Properties predicted by machine learning for possibly hypothetical materials:

We ran ML-r²SCAN on ZnTe(001) with a VIr3 overlayer and found that its interface energy is 1.50 J/m².
We ran ML-r²SCAN on β-Ga2O3(-201) with an ErSi overlayer and found that its interface energy is -4.66 J/m².
We ran ML-r²SCAN on O-terminated diamond(100) with a NiSb overlayer and found that its interface energy is -0.99 J/m².
When InP(100) with a Nb3Au2 overlayer is calculated with ML-r²SCAN, the interface energy is -0.04 J/m².
We ran ML-r²SCAN on Cd2SeTe(001) with a VSi2 overlayer and found that its interface energy is 1.62 J/m².
We ran ML-r²SCAN on TiRe on H-terminated diamond(111) and found that its interface energy is 1.29 J/m².
When ZnO(0001) with an Yb3Ge5 overlayer is calculated with ML-r²SCAN, the interface energy is -2.70 J/m².
When Nb2Se on AlGaN2(0001) is calculated with ML-r²SCAN, the interface energy is 0.70 J/m².
We ran ML-r²SCAN on 6H-SiC(000-1) with a Sn overlayer and found that its interface energy is 1.59 J/m².
When CoSn2 on c-BN(001) is calculated with ML-r²SCAN, the interface energy is 4.63 J/m².
We ran ML-r²SCAN on Ge(100) with a HfMo2 overlayer and found that its interface energy is 0.44 J/m².
When CdZnTe2(110) with a NbGa3 overlayer is calculated with ML-r²SCAN, the interface energy is 1.19 J/m².
When Pt3Pb on InP(001) is calculated with ML-r²SCAN, the interface energy is -0.53 J/m².
We ran ML-r²SCAN on GaN(0001) with a Sc5Si3 overlayer and found that its interface energy is -0.60 J/m².
We ran ML-r²SCAN on ZnTe(110) with a TiNi overlayer and found that its interface energy is 0.57 J/m².
When CdTe(110) with a WIr3 overlayer is calculated with ML-r²SCAN, the interface energy is 1.69 J/m².
We ran ML-r²SCAN on InGaAs2(001) with a ZrIr3 overlayer and found that its interface energy is 0.67 J/m².
We ran ML-r²SCAN on AlGaSb2(001) with a Pt2Si overlayer and found that its interface energy is 0.22 J/m².
When Nb3Sn on Si(001) is calculated with ML-r²SCAN, the interface energy is 0.50 J/m².
When GaSb(100) with a PtBi2 overlayer is calculated with ML-r²SCAN, the interface energy is 0.60 J/m².
We ran ML-r²SCAN on Si(100) with a HfGe2 overlayer, with interfacial Al and found that its interface energy is 0.78 J/m².
When NbSi2 on AlGaSb2(110) is calculated with ML-r²SCAN, the interface energy is 1.43 J/m².
We ran ML-r²SCAN on SiGe(100) with a RuO2 overlayer and found that its interface energy is -3.71 J/m².
When AlN(10-10) with a NiGe overlayer is calculated with ML-r²SCAN, the interface energy is 2.28 J/m².
We ran ML-r²SCAN on ZnS(110) with a V3Ir overlayer and found that its interface energy is 1.36 J/m².
We ran ML-r²SCAN on Yb3Ge5 on Si(110), with segregated Sc and found that its interface energy is 0.19 J/m².
When Si(100) with an YNi overlayer is calculated with ML-r²SCAN, the interface energy is -0.92 J/m².
When Hf2Si on ZnSe(001) is calculated with ML-r²SCAN, the interface energy is 0.30 J/m².
We ran ML-r²SCAN on YPt2 on AlGaN2(10-10) and found that its interface energy is 0.95 J/m².
We ran ML-r²SCAN on TiGa3 on AlGaN2(0001) and found that its interface energy is 0.75 J/m².
We ran ML-r²SCAN on GaAs(110) with a Ni5Ga3 overlayer and found that its interface energy is 1.05 J/m².
We ran ML-r²SCAN on AlSb(110) with an AuIn2 overlayer and found that its interface energy is 0.59 J/m².